Surrogate-model predictions for real and hypothetical materials (not calculations).

Q: What does an ML model of the study of adsorption in HSE06 (starting from r2SCAN's structures) give for a (100)-oriented Ba₃Hf₂O₇ surface in Ccce?
A: The ΔE_F* (HSE06) is 0.66 eV.

Q: What does an ML model of the study of a defect (r2SCAN+rVV10, against HSE06's band edges) give for interstitial H in Cu2MgSiTe4 in I-4 (remark: further charges may be stable)?
A: The formation energy of the defect with the Fermi level at mid-gap, under growth conditions that favour it is 1.45 eV.

Task: estimate the ML-DFT-r2SCAN result for Zn₃Cu₆Ge₄Sb₂OsAu₁₈ in P4̄m2.
Answer: ħω_p 4.44 eV

Task: estimate the ML-DFT-PBEsol result for Co₂Mn₃O₈ in C2/m.
Answer: B0 169 GPa